# Learned estimates of DFT results (not first-principles results)

We ran ML-r2SCAN meta-GGA on DyFe2Al2B (dysprosium iron aluminum boride) (P4/mmm, #123) (remark: 4f levels left out) and found that its estimated energy band gap is 0.00 eV.

We ran ML-r2SCAN meta-GGA on a-Si0.53La0.37Al0.1O1.765 (remark: a learned potential made the glass) and found that its energy of formation (E_form) is -3.27 eV per atom.

We ran ML-r2SCAN+rVV10 with HSE06 band edges on the Y2C(0001) (R-3m)/MgMoN2(10-12) (P6_3/mmc) contact (remark: this method failed a lab check) and found that its Schottky barrier to the conduction band is 1.19 eV.

When amorphous Si84Ta16 oxynitride with 22% N is calculated with an ML model of a learned potential, the density is 3.32 g cm⁻³.

We ran ML-r2SCAN+U on HgCo2YSr2O7 (Ima2, #46) and found that its ΔHf is -2.21 eV per atom.

We ran ML-r2SCAN meta-GGA on the (001) facet of Pt-Rh compound Pt8Rh (I4/mmm, #139) and found that its work function φ is 5.39 eV.

We ran ML-r2SCAN+rVV10 on a-SiYZrOx (Si:Y:Zr = 75:14:11) (remark: a learned potential made the glass) and found that its density is 2.97 g cm⁻³.

We ran ML-HSE06 hybrid DFT on the (101) facet of Ca4AlNbO8 (calcium aluminum niobium oxide) (Cmmm, #65) (from the bulk band edges) and found that its ionization energy is 5.75 eV.

When MnTmB5O10 (Ibam, #72) is calculated with ML-r2SCAN meta-GGA, the electron band mass is 1.45 m_e.

When LuB2 on SiGe(001) is calculated with ML-r2SCAN meta-GGA, the interfacial energy γ is 1.25 J/m².

We ran ML-HSE06 hybrid DFT on YBe3InO4 (yttrium beryllium indium oxide) (P-6m2, #187) and found that its estimated energy band gap is 0.04 eV.

When 2L-AlTe is calculated with ML-r2SCAN+rVV10 (remark: this method failed a lab check), the ideal work of separation is 0.215 J/m².

When Rb2BaSnTe4 (rubidium barium tin telluride) (C222_1, #20) is calculated with ML-r2SCAN+U+rVV10 (remark: without LO-TO splitting), the highest phonon wavenumber at q = 0 (without LO–TO splitting) is 184 1/cm.

We ran ML-r2SCAN meta-GGA on a solid solution of rhodium in copper at a temperature of 450 K and found that its GB segregation free energy is -0.13 eV.

When the (11-20) facet of 6H-WCr2Ba3O9 (P6_3/mmc, #194) (from the bulk band edges) is calculated with ML-r2SCAN+U, the ionization energy is 5.34 eV.

We ran ML-HSE06+SOC on In0.5Ga0.5As0.3125P0.6875/In0.375Ga0.625P on Ge(110) (remark: this method failed a lab check) and found that its valence band offset (In0.5Ga0.5As0.3125P0.6875 relative to In0.375Ga0.625P) is 0.24 eV.